Read every value below as a machine-learned estimate of what the stated method would give, not as a calculation or measurement. Some random noise has been added.

The ML-r2SCAN+rVV10 interfacial work of separation for a layer of Cu(001) on a substrate of ζ-Fe2N-structured W2C(111) with 6.1 atoms of C per square nanometre sandwiched between them (remark: this method has passed no lab check, and failed one on pairs that react) is 3.0 J/m^2.
Result for the interface between La(111) and CrB-structured TaB(111) containing Mg at a dose of 5.9e14 cm^-2 (remark: this method has passed no lab check, and failed one on pairs that react), ML-r2SCAN+rVV10 level, separation energy per unit area (after relaxation, impurity kept on the side that minimizes the energy): about 2.5 J/m^2.
As for the Cu3Au(111)/Al-terminated 211 MAX-structured Ti2AlN(0001) stack with N at 1/2 monolayer coverage between the layers (remark: not checked against measurements), the work of adhesion (energy per area to part the interface into relaxed surfaces, leaving the impurity where the energy is lower) with ML-r2SCAN comes out at 1.5 J/m^2.
The table lists the ML-r2SCAN+rVV10 relaxed film-substrate work of separation for an interface holding Si at a coverage of 0.70 ML between Au(001) and ζ-Fe2N-structured W2C(101) (remark: this method has passed no lab check, and failed one on pairs that react) as 2.5 J/m^2.
Applied to the Al(111)/HfO2(001) (tetragonal zirconia type) interface after the addition of a sheet density of 6.3e14 O atoms per cm² (remark: this method failed a lab check: a work of adhesion's change between two substrates), ML-r2SCAN+rVV10 gives the relaxed separation energy per unit area as 1.3 J/m^2.
The predicted work of separation after relaxation for a film of Al3Sc(111) on FeB-structured TiSi(001) with C at an areal density of 2.1 nm^-2 at the interface (remark: this method has passed no lab check, and failed one on pairs that react), using ML-r2SCAN+rVV10, is 2.49 J/m^2.
Evaluating the relaxed interfacial work of separation for the Mg(0001)-on-W-terminated tungsten carbide-structured WC(0001) interface carrying H at a dose of 1.1e15 cm^-2 (remark: this method has passed no lab check, and failed one on pairs that react) with ML-r2SCAN+rVV10 gives 1.9 J/m^2.
The ML-r2SCAN+rVV10 interfacial work of separation (both surfaces relaxed, impurity retained by the one that binds it more strongly) for the Ga(010)/TiO2(110) (rutile type) stack with Cl at 7.0 atoms per nm² between the layers (remark: this method failed a lab check: a work of adhesion's change between two substrates) is 0.8 J/m^2.
The relaxed work of separation obtained with ML-r2SCAN for the Cu(111)/pseudobrookite-structured Ta3N5(011) boundary decorated with 0.22 ML of Zr (remark: not checked against measurements) is 1.76 J/m^2.
